Rough figures, taken from calculations and perturbed at random

Within approximate DFT-HSE06, the B_Si-Oᵢ associate in 4H-silicon carbide [P6₃mc] (remark: B_Si–O_i can rearrange into a lower defect) is found to have a binding energy (positive if they attract) (Fermi level at the conduction band's bottom) of -0.04 eV.
The F_O-V_Ga associate in monoclinic gallium oxide was studied in approximate DFT-HSE06, where its transition level above valence band (+1/0) equals 0.72 eV.
The Si_Al-V_Al associate in w-aluminum nitride was studied in approximate DFT-HSE06, where its transition level above valence band (+1/0) equals 1.98 eV.
The Sc_Hf-Zr_Hf associate in hafnium oxide [Pca2₁] was studied in approximate DFT-HSE06, where its transition level above valence band (+1/0) equals 0.5 eV.
Within approximate DFT-HSE06, the Al_Zr-Hᵢ associate in ordered Hf₀.₅Zr₀.₅O₂ [Pc] (ordered mixed crystal) is found to have a transition level below conduction band (0/-2) of 1.51 eV.
Within approximate DFT-HSE06, Ga on Si's site next to Sb on Si's site in diamond cubic Si [Fd-3m] is found to have a binding energy (positive if they attract) (Fermi level at mid-gap) of 0.31 eV.
Within approximate DFT-HSE06, the La_Zr-Fᵢ associate in monoclinic zirconia (remark: the host may rearrange around La_Zr–F_i(0)) is found to have a transition level above valence band (0/-2) of 2.24 eV.
The F_O-N_O associate in bixbyite indium oxide [Ia3̄] was studied in approximate DFT-HSE06, where its transition level above valence band (+1/0) equals 1.28 eV.
Within approximate DFT-HSE06, the B_Be-F_O associate in bromellite (beryllium oxide) (remark: B_Be–F_O can rearrange into a lower defect) is found to have a binding energy (positive if they attract) (B_Be(+1) + F_O(+1) → B_Be–F_O(+2)) of -1.27 eV.
Within approximate DFT-HSE06, the Oᵢ-Oᵢ associate in alpha-alumina [R3̄c] (remark: O_i–O_i(-4) may not be converged) is found to have a binding energy (positive if they attract) (O_i(-2) + O_i(-2) → O_i–O_i(-4)) of 0.17 eV.
Within approximate DFT-HSE06, the Ca_La-Sr_La associate in rhombohedral lanthanum aluminate is found to have a transition level above valence band (0/-1) of 0.45 eV.
Within approximate DFT-HSE06, N on O's site next to a vacancy of O in rutile SnO2 [P42/mnm] (remark: N_O–v_O(+6) may not be converged; the host may rearrange around N_O–v_O(+6); N_O(+4) may not be converged; the host may rearrange around N_O(+4)) is found to have a binding energy (positive if they attract) (N_O(+4) + v_O(+2) → N_O–v_O(+6)) of -2.25 eV.